Estimates, from a fitted model

For each compound: ML-estimated thermal conductivity [W/(m K)]; ML-estimated Debye temperature [K]
KTiSiP3O12 | 2.89, 514
Mn3NbGaS3O13 | 1.83, 393
ZnSnP1.89As0.11 | 5.5, 356
LiBiTe2 | 0.70, 175
ZnGa2Se3.8Te0.2 | 3.01, 256
Ba0.94F2Sr0.06 | 4.24, 284
I-42m Cd3BeS4 | 3.90, 270
Pb2I | 2.95, 111
Li0.96I0.04Cl | 2.24, 379
Ba4ErBi3O10 | 0.92, 253
GaSbS | 3.44, 236
TlInO3 | 7.6, 330
PrAs12Rh4 | 3.52, 338
Te3As16 | 1.28, 230
KAsSeO | 1.13, 187
Cd0.7Sr0.3F2 | 1.90, 316
In1.1Li0.66Se2.34 | 2.23, 199
AsInS4 | 2.06, 203
ZnSnP1.7As0.3 | 3.50, 340
Ag0.87Ge0.13 | 55, 212
LiY0.59Lu0.41F4 | 4.25, 394
CaAl2F8 | 4.23, 520
Al0.85Ga0.15N | 23.6, 864
BeSiP2 | 65, 657